Calculated results with some random noise added

[approximate HSE06] hafnon (HfSiO4), Al_Si-Si_Hf pair (remark: Al_Si–Si_Hf can rearrange into a lower defect): binding energy in the neutral charge state = 1.33 eV
[approximate HSE06] zinc-blende SiGe (space group F-43m), P on Ge's site next to a vacancy of Ge, an ordered alloy (remark: P_Ge–v_Ge(+1) can rearrange into a lower defect; P_Ge–v_Ge can rearrange into a lower defect; v_Ge(0) can rearrange into a lower defect): energy released by the reaction P_Ge(+1) + v_Ge(0) → P_Ge–v_Ge(+1) = 0.07 eV
[approximate HSE06] beta-Ga2O3 (space group C2/m), Si_Ga-O_i pair: complex binding energy, Si_Ga(+1) + O_i(0) → Si_Ga–O_i(+1) = 0.02 eV
[approximate HSE06] zinc-blende BAs, nearest-neighbour pair of substitutional Si on the As site and a vacant As site (remark: Si_As–v_As(-1) can rearrange into a lower defect; v_As(0) can rearrange into a lower defect): binding energy of the pair in charge state -1 = 0.39 eV
[approximate HSE06] monoclinic ZrO2, Cl substituting for O next to Hf substituting for Zr: binding energy evaluated at mid-gap = -0.36 eV
[approximate HSE06] zinc-blende GaAs, B on the Ga sublattice immediately neighbouring the Mg_Ga substitutional defect: charge-neutral pair binding energy = -0.15 eV
[approximate HSE06] zinc-blende InP, vacant P site and the O-on-P substitution side by side (remark: the host may rearrange around O_P–v_P(0)): binding energy for O_P(+1) + v_P(-1) → O_P–v_P(0) = 0.83 eV
[approximate HSE06] silicon, Si vacancy next to an extra, interstitial F atom: pair binding energy (v_Si(-1) + F_i(+1) → v_Si–F_i(0)) = 2.73 eV
[approximate HSE06] CaF2 (space group Fm-3m), V_Ca-V_Ca complex (remark: v_Ca–v_Ca(-4) may not be converged): Fermi-level-dependent binding energy at the conduction band's bottom = -2.04 eV
[approximate HSE06] α-SnO (space group P4/nmm), vacancy on the Sn sublattice with a vacancy on the Sn sublattice as its nearest neighbour (remark: the host may rearrange around v_Sn–v_Sn(-2)): energy lowering upon pairing, v_Sn(-2) + v_Sn(-2) + 2 h⁺ → v_Sn–v_Sn(-2) = 0.31 eV
[approximate HSE06] wurtzite BeO (space group P63mc), vacancy of Be next to interstitial H: binding energy (positive if they attract) (v_Be(-1) + H_i(+1) → v_Be–H_i(0)) = 3.04 eV
[approximate HSE06] bixbyite In2O3, Zr replacing an In atom paired with interstitial F (remark: F_i can rearrange into a lower defect): complex binding energy, Zr_In(+1) + F_i(-1) → Zr_In–F_i(0) = 0.65 eV
[approximate HSE06] wurtzite GaN (space group P63mc), nearest-neighbour pair of the Ga vacancy and Mn occupying one Ga site: binding energy in the neutral charge state = 1.1 eV
[approximate HSE06] 2H-WSe2 (space group P63/mmc), V_Se vacancy beside the Se vacancy: Fermi-level-dependent binding energy at the conduction band's bottom = 0.12 eV
[approximate HSE06] wurtzite ZnO, single Si atom replacing Zn in the first coordination shell of one In atom in place of a host Zn atom: binding energy at E_F = the valence band's top = -1.12 eV
[approximate HSE06] monoclinic HfO2, vacant O site and the N_O substitutional defect side by side (remark: N_O–v_O(+6) may not be converged): fixed-charge binding energy (q = +6) = -1.05 eV
[approximate HSE06] crystalline InGaZnO4, with Ga and Zn ordered in rows, single Al atom replacing Ga and a vacancy on the O sublattice side by side: binding energy with the Fermi level at the conduction band's bottom = 0.25 eV
[approximate HSE06] alpha-Al2O3, F_O-V_Al complex (remark: F_O–v_Al(+3) can rearrange into a lower defect; the host may rearrange around F_O–v_Al(+3); v_Al(+2) can rearrange into a lower defect; the host may rearrange around v_Al(+2); v_Al can rearrange into a lower defect): defect-pair binding energy for F_O(+1) + v_Al(+2) → F_O–v_Al(+3) = -0.13 eV
[approximate HSE06] Hf0.5Zr0.5O2 in hafnia's polar orthorhombic form, with Hf and Zr in alternate (001) planes, Ga_Hf-Sc_Hf pair (remark: the host may rearrange around Ga_Hf–Sc_Hf(+1); a lower state of Ga_Hf–Sc_Hf(+1) may be missing; the host may rearrange around Ga_Hf(+1)): complex binding energy, Ga_Hf(+1) + Sc_Hf(0) → Ga_Hf–Sc_Hf(+1) = 0.97 eV
[approximate HSE06] beta-Si3N4, V_N-H_i complex: stabilization energy of the pair in v_N(-2) + H_i(-1) → v_N–H_i(-3) = 0.64 eV
[approximate HSE06] rock-salt MgO, Li_Mg-H_i pair: pair binding energy at total charge -2 = -0.32 eV
[approximate HSE06] 4H-SiC, B on C's site next to B on C's site: defect-pair binding energy for B_C(-1) + B_C(-1) → B_C–B_C(-2) = -0.73 eV
[approximate HSE06] wurtzite AlN (space group P63mc), V_Al vacancy beside Ge substituting for Al (remark: v_Al can rearrange into a lower defect): binding energy for Ge_Al(+1) + v_Al(-1) → Ge_Al–v_Al(0) = 1.33 eV
[approximate HSE06] orthorhombic Si2N2O, O_N substitution beside a N_O substitution: complex binding energy for total charge 0 = 0.93 eV